Task: estimate the ML-r²SCAN + spin-orbit coupling result for Na2AgYCl6 in P21/c.
Answer: valence spin splitting 0.00 meV